The numbers that follow are not calculations or measurements: all are machine-learned estimates of what the specified method would give. Some random noise has been added.

Estimated r²SCAN puts the work of separation (relaxed, with the impurity staying on whichever surface gives the lower energy) for Co(0001) deposited over Cl at a coverage of 1/4 ML on YOF(0001) (rhombohedral oxyfluoride structure) (remark: not checked against measurements) at about 0.02 J/m².
In this work, the pairing energy (neutral pair from neutral constituents, energy released on pairing) for the Nb-Ti pair (Nb_i–Ti_i) in ceria (CeO2) (Fm-3m, #225) at the estimated HSE06 level is 1.0 eV.
Estimated HSE06 binding energy (neutral pair from neutral constituents, positive = bound) for the Taᵢ–Fe_{Zn} pair in zincblende ZnSe: 2.87 eV.
Estimated HSE06 binding energy (positive if they attract) (between neutral defects) for the Nb–N complex (Nb_i–N_Si) in diamond cubic Si: 2.1 eV.
Our estimated r²SCAN estimate of the segregation energy (negative when the best interface site is more stable than a site inside the semiconductor) for N at a site normally held by Ge where LaGe (relaxed from COD 7222537) meets Ge(110) (remark: an idealized interface) is about -3.8 eV.
Estimated r²SCAN+rVV10 work of separation (relaxed separated slabs minus the joined interface, per unit area, with the impurity on its preferred side) for the Sn(100)/YF<sub>3</sub>(010) (β-YF3 structure) stack with B at an areal density of 12.7 nm^-2 between the layers (remark: this method failed a lab check: a work of adhesion's change between two substrates): 0.3 J/m².
